Machine-learning estimates for materials that may not exist

Q: What does ML-r2SCAN and HSE06 give for Ti₂Ta₂O₉ in Pmmn?
A: The low-frequency dielectric constant is 35.

Q: What does ML-r2SCAN+rVV10 with HSE06 band edges give for a TiC(100) contact to 1L GaSe (remark: this method failed a lab check)?
A: The φ_Bn is 1.0 eV.